Machine-learning estimates, not calculations

At the ML-estimated r2SCAN+rVV10 level, HfRu(110) (Pm-3m)/TiW(111) (Fd-3m) [bcc (111)] shows a work of separation of 4.03 J/m². According to ML-estimated r2SCAN+rVV10, TiN(100) (Fm-3m)/PbTe(110) (Fm-3m) (remark: this method failed a lab check: work of separation) has a work of separation of 0.68 J/m². At the ML-estimated r2SCAN+rVV10 level, Ti3AlC(111) (Pm-3m)/PrB6(111) (Pm-3m) shows a work of separation of 3.92 J/m². According to ML-estimated r2SCAN+rVV10, I4/mcm Hf2Si(211) on Im-3m V(110) has a work of separation of 4.27 J/m². At the ML-estimated r2SCAN+rVV10 level, NiSi2(110) (Fm-3m)/HfSi2(021) (Cmcm) shows a work of separation of 1.96 J/m². At the ML-estimated r2SCAN+rVV10 level, LuIr2(111) (Fd-3m)/Ag2O(110) (Pn-3m) (remark: this method failed a lab check: work of separation) shows a work of separation of 4.16 J/m². According to ML-estimated r2SCAN+rVV10, La(100) (Fm-3m)/BaNb4O6(001) (P4/mmm) has a work of separation of 2.48 J/m². At the ML-estimated r2SCAN+rVV10 level, Nb3Al2C(110) (P4132)/Pt2Si(101) (I4/mmm) shows a work of separation of 3.46 J/m². At the ML-estimated r2SCAN+rVV10 level, ThIr5(10-10) (P6/mmm)/LuMg(110) (Pm-3m) shows a work of separation of 4.75 J/m². According to ML-estimated r2SCAN+rVV10, Mo2B(001) (I4/mcm)/Sr2Ru3O10(10-1) (C2/m) has a work of separation of 5.38 J/m². At the ML-estimated r2SCAN+rVV10 level, LuRh2(110) (Fd-3m)/Ir3Ge7(110) (Im-3m) shows a work of separation of 3.68 J/m². At the ML-estimated r2SCAN+rVV10 level, Pm-3m FeRh(110) on P63/m Nb3Se4(10-10) shows a work of separation of 1.84 J/m². At the ML-estimated r2SCAN+rVV10 level, YbIn(110) (Pm-3m)/NaNO3(10-11) (R-3c) (remark: this method failed a lab check: work of separation) shows a work of separation of 1.19 J/m². At the ML-estimated r2SCAN+rVV10 level, Zn(0001) (P63/mmc)/ZnF2(100) (P42/mnm) (remark: this method failed a lab check: work of separation) shows a work of separation of 0.44 J/m². According to ML-estimated r2SCAN+rVV10, P63/mmc Ru(0001) on C2/m SrBi2O4(100) (remark: this method failed a lab check: work of separation) has a work of separation of 1.08 J/m². At the ML-estimated r2SCAN+rVV10 level, CoSi2(110) (Fm-3m)/HfGe2(021) (Cmcm) shows a work of separation of 2.24 J/m². According to ML-estimated r2SCAN+rVV10, VN(100) (Fm-3m)/CdO(100) (Fm-3m) (remark: this method failed a lab check: work of separation) has a work of separation of 1.45 J/m². According to ML-estimated r2SCAN+rVV10, Hf2Te(001) (C2/m)/Tl2O(0001) (R-3m) (remark: this method failed a lab check: work of separation) has a work of separation of 0.61 J/m². At the ML-estimated r2SCAN+rVV10 level, HfTe2(0001) (P-3m1)/ScAl3C3(0001) (P63/mmc) (remark: this method failed a lab check: work of separation) shows a work of separation of 1.26 J/m². At the ML-estimated r2SCAN+rVV10 level, Rh(111) on LaScO3(010) (remark: this method failed a lab check: a work of adhesion's change between two substrates) shows a work of separation of 1.58 J/m². According to ML-estimated r2SCAN+rVV10, Nb3Te4(10-10) (P63/m)/Cu3TaSe4(100) (P-43m) (remark: this method failed a lab check: work of separation) has a work of separation of 0.85 J/m². According to ML-estimated r2SCAN+rVV10, CaS(100) (Fm-3m)/Sc2Te3(001) (Fddd) has a work of separation of 0.46 J/m². According to ML-estimated r2SCAN+rVV10, SrPd2(100) (Fd-3m)/ZnAl2O4(110) (Fd-3m) (remark: this method failed a lab check: work of separation) has a work of separation of 1.48 J/m². According to ML-estimated r2SCAN+rVV10, ScN(100) (Fm-3m)/BN(0001) (P63/mmc) has a work of separation of 0.33 J/m². According to ML-estimated r2SCAN+rVV10, Ni(001) on Ti2N(110) (remark: this method has passed no lab check, and failed one on pairs that react) has a work of separation of 4.22 J/m². At the ML-estimated r2SCAN+rVV10 level, CuZn(110) on CdF2(111) (remark: this method failed a lab check: a work of adhesion's change between two substrates) shows a work of separation of 0.69 J/m². According to ML-estimated r2SCAN+rVV10, YGa2(11-20) (P6/mmm)/FePt(001) (P4/mmm) has a work of separation of 3.66 J/m². According to ML-estimated r2SCAN+rVV10, NiGe(001) (Pnma)/YRh2(100) (Fd-3m) has a work of separation of 3.69 J/m². According to ML-estimated r2SCAN+rVV10, Cd(10-11) (P63/mmc)/ScBO3(10-14) (R-3c) (remark: this method failed a lab check: work of separation) has a work of separation of 0.49 J/m². At the ML-estimated r2SCAN+rVV10 level, PtSi(100) (Pnma)/NaErS2(10-11) (R-3m) (remark: this method failed a lab check: work of separation) shows a work of separation of 1.11 J/m². At the ML-estimated r2SCAN+rVV10 level, WSi2(101) (I4/mmm)/C(110) (Fd-3m) (remark: this method failed a lab check: work of separation) shows a work of separation of 4 J/m². At the ML-estimated r2SCAN+rVV10 level, Ag(110) (Fm-3m)/ThRh3(100) (Pm-3m) shows a work of separation of 2.79 J/m².